{"formula": "C7CrGe3Mo5Ti4", "sg": "Pmn2_1", "xc": "ML-DFT (r2SCAN)", "average volume per atom [A^3/atom]": 11.8}
{"formula": "Ge3S6Sb2Te3", "sg": "C2", "xc": "ML-SCAN", "average volume per atom [A^3/atom]": 29.2}
{"formula": "CaGeS2", "sg": "P-3m1", "xc": "ML-HSE06+D3", "average volume per atom [A^3/atom]": 20.5}
{"formula": "Al5LiN4O2", "sg": "Ibca", "xc": "ML-DFT (r2SCAN)", "average volume per atom [A^3/atom]": 9.72}
{"formula": "Sr3Ti2O5", "sg": "Immm", "xc": "ML-DFT (r2SCAN)", "average volume per atom [A^3/atom]": 15.0}
{"formula": "Ga7N16W", "sg": "P1", "xc": "ML-DFT (r2SCAN)", "average volume per atom [A^3/atom]": 11.3}
{"formula": "F6MgSe", "sg": "P2_1/c", "xc": "ML-DFT (r2SCAN)", "average volume per atom [A^3/atom]": 12.9}
{"formula": "C2La6NO3", "sg": "C2/m", "xc": "ML-DFT (r2SCAN)", "average volume per atom [A^3/atom]": 18.8}
{"formula": "KCuPuTe3", "sg": "Cmcm", "xc": "ML-r2SCAN+rVV10", "average volume per atom [A^3/atom]": 31.4}
{"formula": "Sn2H3CPO3I2", "sg": "P212121", "xc": "ML-r2SCAN+rVV10", "average volume per atom [A^3/atom]": 19.4}
{"formula": "AsCaPd2Si", "sg": "I4mm", "xc": "ML-DFT (r2SCAN)", "average volume per atom [A^3/atom]": 18.0}
{"formula": "Bi2Fe3O8", "sg": "P2_1/c", "xc": "ML-r2SCAN+U", "average volume per atom [A^3/atom]": 13.2}
{"formula": "UV8Cr6P18", "sg": "Pmmn", "xc": "ML-DFT (r2SCAN)", "average volume per atom [A^3/atom]": 14.3}
{"formula": "ZrAlO2", "sg": "P21/m", "xc": "ML-r2SCAN+rVV10", "average volume per atom [A^3/atom]": 12.5}
{"formula": "Al2TlSnBi4", "sg": "P21/m", "xc": "ML-r2SCAN+rVV10", "average volume per atom [A^3/atom]": 31.2}
{"formula": "Cu3FFr2O12P3Zn", "sg": "P2_1/m", "xc": "ML-DFT (r2SCAN)", "average volume per atom [A^3/atom]": 14.8}
{"formula": "C12H12Cl2CuN8O8", "sg": "C2/m", "xc": "ML-r2SCAN+rVV10", "average volume per atom [A^3/atom]": 10.02}
{"formula": "SSbTh2", "sg": "I4_1/amd", "xc": "ML-DFT (r2SCAN)", "average volume per atom [A^3/atom]": 27.8}
{"formula": "B5Ni3Y2", "sg": "I4mm", "xc": "ML-DFT (r2SCAN)", "average volume per atom [A^3/atom]": 10.9}
{"formula": "CrS4", "sg": "P4/mmm", "xc": "ML-r2SCAN+rVV10", "average volume per atom [A^3/atom]": 20.1}
{"formula": "GaPdSb", "sg": "F-43m", "xc": "ML-DFT (PBEsol)", "average volume per atom [A^3/atom]": 20.0}
{"formula": "AsCl4N3", "sg": "P2_1/c", "xc": "ML-r2SCAN+rVV10", "average volume per atom [A^3/atom]": 22.0}
{"formula": "BaCaMgTe3", "sg": "P1", "xc": "ML-r2SCAN+rVV10", "average volume per atom [A^3/atom]": 35.1}
{"formula": "BeC2Nb2", "sg": "P4/mbm", "xc": "ML-DFT (r2SCAN)", "average volume per atom [A^3/atom]": 10.6}